Estimated by a model fitted to DFT

With estimated r²SCAN+rVV10, we obtain for hexagonal TaS2(0001) on a trigonal SrZn2P2(0001) substrate (remark: this method failed a lab check: work of separation) a work of separation of 0.55 J/m².

With estimated r²SCAN+rVV10, we obtain for Im-3m Mo(111) on Fm-3m YH2(111) a work of separation of 2.34 J/m².

With estimated r²SCAN+rVV10, we obtain for V(110) on N-ended TaN(11−21) (ε-TaN structure) (remark: this method has passed no lab check, and failed one on pairs that react) a work of separation of 4.8 J/m².

With estimated r²SCAN+rVV10, we obtain for CsCl-type PrCd(100) on an antiperovskite Ti3AlN(100) substrate a work of separation of 2.25 J/m².

Calculations on bcc Li(111) on an orthorhombic PtSi(101) substrate with estimated r²SCAN+rVV10 yield a work of separation of 2.74 J/m².

With estimated r²SCAN+rVV10, we obtain for L12 CuAu3(110) on a tetragonal YSi2(103) substrate a work of separation of 2.33 J/m².

With estimated r²SCAN+rVV10, we obtain for Ibam Ti6Ge5(011) on P63/mmc Tc(10-10) a work of separation of 4.32 J/m².

Calculations on tetragonal TaP(101) on a trigonal HfTe2(0001) substrate with estimated r²SCAN+rVV10 yield a work of separation of 0.52 J/m².

Calculations on CsCl-type HoHg(100) on a hexagonal GaN(10-10) substrate with estimated r²SCAN+rVV10 (remark: this method failed a lab check: work of separation) yield a work of separation of 2.91 J/m².

Calculations on orthorhombic VB(001) on a double perovskite Ca3WO6(10-1) substrate with estimated r²SCAN+rVV10 (remark: this method failed a lab check: work of separation) yield a work of separation of 1.94 J/m².

With estimated r²SCAN+rVV10, we obtain for monoclinic TaSb2(001) on a monoclinic Ta2Se3(10-1) substrate a work of separation of 1.16 J/m².

Calculations on hexagonal La(0001) on a cubic CdTe(110) substrate with estimated r²SCAN+rVV10 (remark: this method failed a lab check: work of separation) yield a work of separation of 1.68 J/m².